Estimates for ideal, clean interfaces

R-3m PtCoO2(0001) on P-3m1 ZrS2(0001) | ML-r2SCAN+rVV10 (remark: this method failed a lab check: work of separation) | work of separation 2.54 J/m^2
hexagonal Zr₅Al₃C(10-11)/hexagonal SrIn₂P₂(10-10) junction | ML-r2SCAN+rVV10 (remark: this method failed a lab check: work of separation) | work of separation 1.58 J/m^2
Fm-3m Co(100) on P63/mmc CuS(0001) | ML-r2SCAN+rVV10 | work of separation 3.34 J/m^2
orthorhombic Cu₂GeTe₃(010)/L12 VRh₃(110) junction | ML-r2SCAN+rVV10 | work of separation 2.56 J/m^2
anti-ThCr2Si2-type Gd₂BiO₂(001)/cubic Mo₃Ga(110) junction | ML-r2SCAN+rVV10 | work of separation 3.4 J/m^2
hexagonal Nb₃S₄(11-20)/orthorhombic IrSi(101) junction | ML-r2SCAN+rVV10 | work of separation 1.68 J/m^2
TaN(11-20) (P-6m2)/tetragonal PbClF(001) junction | ML-r2SCAN+rVV10 (remark: this method failed a lab check: work of separation) | work of separation 1.18 J/m^2
hexagonal Be(0001)/tetragonal Ga₂Te₅(100) junction | ML-r2SCAN+rVV10 (remark: this method failed a lab check: work of separation) | work of separation 0.44 J/m^2
antiperovskite Ti₃AlN(110)/perovskite LaLuO₃(001) junction | ML-r2SCAN+rVV10 (remark: this method failed a lab check: work of separation) | work of separation 2.54 J/m^2
Fm-3m Au(110) on P4/mbm Nb3Si2(110) | ML-r2SCAN+rVV10 | work of separation 3.65 J/m^2
Pm-3m TiIr3(100) on I-42d CuAlS2(110) | ML-r2SCAN+rVV10 (remark: this method failed a lab check: work of separation) | work of separation 2.33 J/m^2
orthorhombic AuSn₄(001)/rhombohedral CaPtF₆(01-12) junction | ML-r2SCAN+rVV10 (remark: this method failed a lab check: work of separation) | work of separation 0.69 J/m^2
orthorhombic GeSe(001)/cubic GaP(110) junction | ML-r2SCAN+rVV10 | work of separation 0.5 J/m^2
FeB-type ZrGe(001)/cubic GaAs(111)B junction | ML-r2SCAN+rVV10 (remark: this method failed a lab check: work of separation) | work of separation 1.7 J/m^2
cubic RbCl(100)/orthorhombic BaGeO₃(001) junction | ML-r2SCAN+rVV10 | work of separation 0.55 J/m^2
tetragonal Nb₅Se₄(100)/rhombohedral MgAl₂Se₄(0001) junction | ML-r2SCAN+rVV10 (remark: this method failed a lab check: work of separation) | work of separation 0.17 J/m^2
Cmcm Pd3S(110) on P2/c ZnWO4(010) | ML-r2SCAN+rVV10 (remark: this method failed a lab check: work of separation) | work of separation 0.8 J/m^2
B2 TiRe(110)/skutterudite IrSb₃(110) junction | ML-r2SCAN+rVV10 (remark: this method failed a lab check: work of separation) | work of separation 3.13 J/m^2
C2/m Ni3Sn4(001) on Pnma Nb2C(100) | ML-r2SCAN+rVV10 | work of separation 2.82 J/m^2
fcc Pt(100)/hexagonal Cd(0001) junction | ML-r2SCAN+rVV10 | work of separation 3.37 J/m^2
P63/mmc GaSe(0001) on P63mc ZnS(10-10) | ML-r2SCAN+rVV10 | work of separation 0.26 J/m^2
antiperovskite K₃OI(100)/tetragonal Si₃Ge(112) [diamond structure (110)] junction | ML-r2SCAN+rVV10 | work of separation 1.76 J/m^2
I4/mmm In(110) on P-3m1 SnS2(0001) | ML-r2SCAN+rVV10 (remark: this method failed a lab check: work of separation) | work of separation 0.43 J/m^2
CrB-type NiB(010)/tetragonal BAsO₄(100) junction | ML-r2SCAN+rVV10 (remark: this method failed a lab check: work of separation) | work of separation 0.47 J/m^2
bcc W(110)/trigonal Ag₂F(01-11) junction | ML-r2SCAN+rVV10 | work of separation 2.38 J/m^2
delafossite PtCoO₂(11-20)/tetragonal Sn(101) junction | ML-r2SCAN+rVV10 | work of separation 2.13 J/m^2
CrB-type TaB(010)/bcc Mo(110) junction | ML-r2SCAN+rVV10 | work of separation 5.98 J/m^2
cubic CeO₂(111)/orthorhombic RuSb₂(010) junction | ML-r2SCAN+rVV10 | work of separation 0.63 J/m^2
tetragonal ZrH₂(101)/orthorhombic YGe(010) junction | ML-r2SCAN+rVV10 | work of separation 2 J/m^2
tetragonal Zr₉S₂(001)/rock-salt PaN(100) junction | ML-r2SCAN+rVV10 | work of separation 2.46 J/m^2
cubic InP(111)B/trigonal MgI₂(0001) junction | ML-r2SCAN+rVV10 | work of separation 0.2 J/m^2
cubic NbC(100)/hexagonal InN(10-10) junction | ML-r2SCAN+rVV10 (remark: this method failed a lab check: work of separation) | work of separation 1.8 J/m^2